Estimates for ideal, clean interfaces

{"compound": "Ni(111) bonded to HfSi2(111)", "method": "ML-estimated r2SCAN+rVV10", "remark": "this method has passed no lab check, and failed one on pairs that react", "work of separation [J m⁻²]": 4.06}
{"compound": "orthorhombic PdSi(011)/cubic PdCu3(100) interface", "method": "ML-estimated r2SCAN+rVV10", "work of separation [J m⁻²]": 3.03}